Keep in mind that the ML-estimated elastic constant c11 of cubic Mg0.58Fe0.42O (Fm-3m) is 273 GPa.